Estimated by a model fitted to DFT

According to ML-predicted r2SCAN+rVV10, Imm2 Cu2GeTe3(010) on Fm-3m PbSe(110) (remark: this method failed a lab check: work of separation) has a work of separation of 0.73 J m⁻².